Machine-learning estimates, not calculations

We ran ML-estimated r²SCAN+rVV10 on HoHg(100) [Pm-3m]/SiTe2(01-11) [P-3m1] and found that its interfacial work of separation is 2.7 J/m^2.